ML-r2SCAN meta-GGA predicts that Sr2ZrSnSi2O10 in P-1, #2 has an εs of 13.8. ML-r2SCAN+rVV10 gives Ba2Al2Sb3 in C2/m an ωp of 1.73 eV.